Values estimated by a neural network for possibly hypothetical materials (not calculations).

GdAs (F-43m), missing As atom, in the growth that favours it most by ML-r²SCAN+rVV10 with HSE06 band edges (remark: further charges may be stable) → charge-state +1 formation energy (EF at the VB maximum) 0.49 eV